Surrogate-model predictions

Within ML-estimated DFT-HSE06, the N<sub>i</sub>–N<sub>O</sub> pair in baddeleyite-type hafnium(IV) oxide (remark: shallow levels aren't counted) is found to have a transition level above valence band (+2/+1) of 2.11 eV.
Within ML-predicted DFT-HSE06, the Cl<sub>i</sub>–Be<sub>C</sub> pair in 3C-carborundum (remark: shallow levels aren't counted) is found to have a transition level above valence band (+2/+1) of 0.15 eV.
Within ML-predicted DFT-HSE06, the Ni<sub>Al</sub>–N<sub>O</sub> pair in corundum (aluminum(III) oxide) (remark: shallow levels aren't counted) is found to have a transition level above valence band (-1/-2) of 3.75 eV.